| crystal | symmetry | case | method | formation energy [eV] |
|---|---|---|---|---|
| Ga2Ag2Te3S | C2 | neutral S vacancy (VS), sulfur chemical potential at its upper limit | ML-HSE06+D3 | 2.33 |
| Fr2Au | P-3m1 | neutral Fr vacancy, Fr-rich | ML-r2SCAN | 1.03 |
| WSeO | P-6m2 | neutral Se vacancy (VSe), selenium chemical potential at its upper limit | ML-r²SCAN+rVV10 | 2.65 |
| Ga5La3Ge3O18 | P321 | neutral Ga vacancy (VGa), gallium chemical potential at its upper limit | ML-r2SCAN | 9.08 |
| Cr2MnN3 | P-62m | neutral N vacancy (VN), nitrogen chemical potential at its upper limit | ML-r2SCAN | 1.05 |
| Eu4Al3Si3Mo6 | P-6m2 | neutral Mo vacancy, Mo-rich | ML-r2SCAN | 2.13 |
| SrNdCuS3 | Pbam | neutral S vacancy, S-rich | ML-r2SCAN | 3.97 |
| CoGa3O6 | Pbcn | neutral O vacancy (VO), oxygen chemical potential at its upper limit | ML-r2SCAN | 4.31 |
| Sn3TaLi3S13 | R3m | neutral S vacancy (VS), sulfur chemical potential at its upper limit | ML-r2SCAN | 0.14 |
| GaYBa2Te5 | Cmc2_1 | neutral Te vacancy (VTe), tellurium chemical potential at its upper limit | ML-r2SCAN | 1.93 |
| GaAu8 | Immm | neutral Ga vacancy (VGa), gallium chemical potential at its upper limit | ML-r2SCAN | 0.47 |
| Ti3CaN4 | Cmmm | neutral Ti vacancy (VTi), titanium chemical potential at its upper limit | ML-r2SCAN | 3.87 |
| Al2Hg3O6 | C2 | neutral O vacancy (VO), oxygen chemical potential at its upper limit | ML-r2SCAN | 2.42 |
| Ir3As2 | P-3m1 | neutral As vacancy (VAs), arsenic chemical potential at its upper limit | ML-r2SCAN | 2.63 |
| VLaNaO4 | P4/nmm | neutral La vacancy (Vac(La)), lanthanum chemical potential at its upper limit | ML-r2SCAN | 6.77 |
| Np4NaO12 | Immm | neutral O vacancy (VO), oxygen chemical potential at its upper limit | ML-r2SCAN | 1.43 |
| ZrHfAc6Sb5P5 | Pm | neutral Ac vacancy (VAc), actinium chemical potential at its upper limit | ML-r²SCAN+rVV10 | 5.46 |
| VYS | Pnma | neutral S vacancy (Vac(S)), sulfur chemical potential at its upper limit | ML-r2SCAN | 5.12 |
| Al3Mn2Si | Pmm2 | neutral Al vacancy (VAl), aluminum chemical potential at its upper limit | ML-r²SCAN+rVV10 | 1.24 |
| MnAs2O6 | C2/m | neutral O vacancy (VO), oxygen chemical potential at its upper limit | ML-r2SCAN | 3.38 |
| Zr5C4N | R-3m | neutral N vacancy (VN), nitrogen chemical potential at its upper limit | ML-r2SCAN | 3.29 |
| Na2MgZnSb2 | Ibam | neutral Na vacancy, Na-rich | ML-r²SCAN+rVV10 | 1.37 |
| BiLi4SeS | P2_1 | neutral Li vacancy (VLi), lithium chemical potential at its upper limit | ML-r2SCAN | 1.84 |
| V12RhAl3 | Pmmm | neutral V vacancy, V-rich | ML-r2SCAN | 2.24 |
| AuCa3C | Pm-3m | neutral C vacancy (VC), carbon chemical potential at its upper limit | ML-r2SCAN | 0.06 |
| SrGeSeO6 | P312 | neutral Sr vacancy (VSr), strontium chemical potential at its upper limit | ML-r2SCAN | 12.66 |
| TiSb9O20 | C2/m | neutral O vacancy (VO), oxygen chemical potential at its upper limit | ML-r2SCAN | 2.11 |
| MoTi5B4C2N2 | R-3m | neutral N vacancy (VN), nitrogen chemical potential at its upper limit | ML-r2SCAN | 2.74 |
| Sm2Ge2O7 | Fd-3m | neutral O vacancy, O-rich | ML-r2SCAN | 5.38 |
| Ba3LaCrCd3Si5 | I4/mmm | neutral La vacancy, La-rich | ML-r2SCAN | 4.05 |
| ZrSiSb | P4/nmm | neutral Sb vacancy (VSb), antimony chemical potential at its upper limit | ML-r2SCAN | 2.13 |
| Be4GeN4 | P-1 | neutral N vacancy (VN), nitrogen chemical potential at its upper limit | ML-r2SCAN | 3.88 |